Compound; Symmetry; Case; Method; Result
NaBaP; P-6m2; -; ML-r2SCAN and r2SCAN+rVV10; ionic permittivity 11.5
Rb2Sr(SeO4)2; R-3m; -; ML-r2SCAN; hole mass (in the ab plane) 5.9 m_e
Y30Ho2Sn9Sb14; P-62m; -; ML-r2SCAN; resistivity times mean free path along worst axis 55 ×10⁻¹⁶ Ω m²
hexagonal MgAl3; P6_3/mmc, #194; -; ML-r2SCAN; lowest plasma frequency 8.47 eV
monoclinic SrSeO3; P2_1/m, #11; absolute temperature 300 K; ML-r2SCAN; lattice thermal diffusivity 1.09 mm²/s
orthorhombic Mg4Pt2AgGa; Ibam, #72; -; ML-r2SCAN; cohesive energy with spin-orbit coupling 3.40 eV/atom
Li3LaN2; Ia-3; -; ML-r2SCAN; longitudinal sound speed 5.67 km/s
monoclinic Sc8Ga3Cu5NiRh; C2/m, #12; -; ML-r2SCAN; density 5.79 g/cm³